# Learned estimates of DFT results for known or invented materials

At the ML-r2SCAN level, a (102) slab of ordered Ga0.25Al0.75As (I-42m, tetragonal) shows an adsorption energy of H by r2SCAN of 0.63 eV. According to ML-r²SCANh, K2CdSnTeSePo2 (Cc, monoclinic) has a static permittivity of 11.7. According to ML-r²SCAN+rVV10, the (02-21) surface of Ge13Te10S3 (R3) has a surface energy of 0.39 J/m². At the ML-r²SCAN with HSE06 band edges level, Li at the Sr position (Li(Sr)) in Sr2GaGeN (P2_1/m, monoclinic) (remark: further charges may be stable) shows a transition level above valence band (0/-1) of 0.00 eV. According to ML-r2SCAN, LiPr2OsO6 (P2_1/c, monoclinic) (at a temperature of 300 K) has an isotopically pure lattice thermal conductivity of 3.6 W/(m K). According to ML-r2SCAN, Zn and Ca on each other's sites in Ca2Zn7 (Cmcm) (charge: 0) has an energy to exchange two nearby atoms of 1.76 eV. According to ML-r2SCAN, the Al host with Au solute at T = 500 K has a free energy of segregation to grain boundaries of -0.45 eV. According to ML-r²SCAN+U+rVV10, NiFe2Cl6 (C2) has an energy of formation of -1.09 eV per atom.